Surrogate-model predictions

| compound | space group | system | functional | result |
|---|---|---|---|---|
| wurtzite ZnO | - | complex formed by an oxygen vacancy and the vanadium interstitial | ML-predicted HSE06 | pair binding energy (energy released on pairing) for (V_O-vanadium_i)^{•••} formed from V_O^{•} + vanadium_i^{••} 0.25 eV |
| cubic Y2O3 | Ia-3, no. 206 | (Fe_Y–N_i) defect complex | surrogate HSE06 | pair binding energy (energy released on pairing) for (Fe_Y-N_i)^{×} formed from Fe_Y^{×} + N_i^{×} 1.1 eV |
| w-AlN | - | (Sc_Al–Na_i) defect complex | ML-HSE06 | pair binding energy (energy released on pairing) for p-type limit, E_F = E_v 0.17 eV |
| 3C-SiC | F-43m | N on C's site next to interstitial F | estimated HSE06 | pair binding energy (energy released on pairing) for neutral pair from neutral constituents 3.07 eV |
| diamond cubic Si | - | (Co_i–Co_i) defect complex | ML-predicted HSE06 | pair binding energy (energy released on pairing) for (Co_i-Co_i)^{••} formed from Co_i^{•} + Co_i^{•} -0.26 eV |
| Ge-I | - | (Cl_Ge–Na_i) defect complex | ML-estimated HSE06 | pair binding energy (energy released on pairing) for (Cl_Ge-Na_i)^{×} formed from Cl_Ge′ + Na_i^{•} 1.01 eV |
| A-La2O3 | - | (F_i–Fe_i) defect complex | ML-predicted HSE06 | pair binding energy (energy released on pairing) for (F_i-Fe_i)′′′ formed from F_i′ + Fe_i′′ 0.18 eV |
| alpha-Al2O3 | R-3c, no. 167 | (As_Al–Ge_Al) defect complex | surrogate HSE06 | pair binding energy (energy released on pairing) for (As_Al-Ge_Al)′′′′′ formed from As_Al′′ + Ge_Al′′′ -0.59 eV |
| monoclinic HfO2 | P21/c, no. 14 | (B_Hf–Sc_Hf) defect complex | ML-estimated HSE06 | pair binding energy (energy released on pairing) for (B_Hf-Sc_Hf)^{×} formed from B_Hf^{•} + Sc_Hf′ 1.04 eV |
| argutite (GeO2) | - | (As_O–Ga_Ge) defect complex | ML-estimated HSE06 | pair binding energy (energy released on pairing) for neutral pair from neutral constituents 1.91 eV |
| molybdenite (MoS2) | P63/mmc, no. 194 | (La_Mo–Nb_Mo) defect complex | ML-predicted HSE06 | pair binding energy (energy released on pairing) for (La_Mo-Nb_Mo)′′ formed from La_Mo′ + Nb_Mo′ -0.47 eV |
| InGaZnO4 | P2/m, no. 10 | (V_Ga–Cr_i) defect complex, ordered alloy | estimated HSE06 | pair binding energy (energy released on pairing) for (V_Ga-Cr_i)^{•••} formed from V_Ga^{×} + Cr_i^{•••} 3.25 eV |
| rock-salt MgO | - | (Cl_O–Fe_Mg) defect complex | surrogate HSE06 | pair binding energy (energy released on pairing) for p-type limit, E_F = E_v -0.86 eV |
| Cu2O | Pn-3m, no. 224 | (N_O–W_Cu) defect complex | ML-estimated HSE06 | pair binding energy (energy released on pairing) for n-type limit, E_F = E_c 0.44 eV |
| zinc-blende InP | F-43m, no. 216 | (Si_In–Mn_i) defect complex | estimated HSE06 | pair binding energy (energy released on pairing) for (Si_In-Mn_i)^{••} formed from Si_In^{•} + Mn_i^{•} -0.17 eV |
| cubic BAs | - | (Cu_i–H_i) defect complex | ML-HSE06 | pair binding energy (energy released on pairing) for (Cu_i-H_i)^{••} formed from Cu_i^{•} + H_i^{•} -0.17 eV |
| c-In2O3 | - | (Zn_In–V_In) defect complex | surrogate HSE06 | pair binding energy (energy released on pairing) for neutral pair from neutral constituents 1.29 eV |
| zinc-blende GaAs | F-43m | F on As's site next to N on As's site | surrogate HSE06 | pair binding energy (energy released on pairing) for neutral pair from neutral constituents 0.5 eV |
| c-BN | - | (F_N–P_N) defect complex | ML-HSE06 | pair binding energy (energy released on pairing) for (F_N-P_N)^{×} formed from F_N^{×} + P_N^{×} 0.86 eV |
| zinc-blende CdTe | F-43m, no. 216 | (Al_Cd–Li_Cd) defect complex | ML-HSE06 | pair binding energy (energy released on pairing) for neutral pair from neutral constituents 1.84 eV |
| α-quartz SiO2 | P3221, no. 154 | (Sr_Si–V_O) defect complex | ML-estimated HSE06 | pair binding energy (energy released on pairing) for neutral pair from neutral constituents 5.84 eV |
| β-Si3N4 | P63/m, no. 176 | (Ba_Si–C_Si) defect complex | ML-predicted HSE06 | pair binding energy (energy released on pairing) for neutral pair from neutral constituents 2.15 eV |
| monoclinic ZrO2 | P21/c | C on O's site next to interstitial Li | estimated HSE06 | pair binding energy (energy released on pairing) for (C_O-Li_i)^{•} formed from C_O^{×} + Li_i^{•} 0.41 eV |
| 2H-WSe2 | P63/mmc, no. 194 | (Ga_W–Nb_W) defect complex | ML-estimated HSE06 | pair binding energy (energy released on pairing) for neutral pair from neutral constituents 0.51 eV |
| C | Fd-3m | As on C's site next to interstitial Li | surrogate HSE06 | pair binding energy (energy released on pairing) for (As_C-Li_i)^{×} formed from As_C^{•} + Li_i′ 3.27 eV |
| wurtzite BeO | - | (Sb_Be–Y_Be) defect complex | surrogate HSE06 | pair binding energy (energy released on pairing) for n-type limit, E_F = E_c 0.9 eV |
| rhombohedral LaAlO3 | R-3c, no. 167 | (B_Al–Hf_La) defect complex | ML-estimated HSE06 | pair binding energy (energy released on pairing) for p-type limit, E_F = E_v 0.03 eV |
| wurtzite GaN | P63mc, no. 186 | (As_Ga–Ga_i) defect complex | ML-HSE06 | pair binding energy (energy released on pairing) for neutral pair from neutral constituents 1.84 eV |
| zinc-blende SiGe | F-43m, no. 216 | (N_Ge–Na_i) defect complex, ordered alloy | ML-HSE06 | pair binding energy (energy released on pairing) for (N_Ge-Na_i)^{×} formed from N_Ge′ + Na_i^{•} 0.98 eV |
| cubic Sc2O3 | - | (As_O–V_O) defect complex | ML-estimated HSE06 | pair binding energy (energy released on pairing) for (As_O-V_O)^{•••} formed from As_O^{•} + V_O^{••} 0.65 eV |
| α-SnO | P4/nmm, no. 129 | (Ga_Sn–Zr_Sn) defect complex | surrogate HSE06 | pair binding energy (energy released on pairing) for neutral pair from neutral constituents 0.04 eV |
| tetragonal SrTiO3 | - | (Cl_O–V_Sr) defect complex | ML-estimated HSE06 | pair binding energy (energy released on pairing) for (Cl_O-V_Sr)^{•} formed from Cl_O^{•} + V_Sr^{×} 0.55 eV |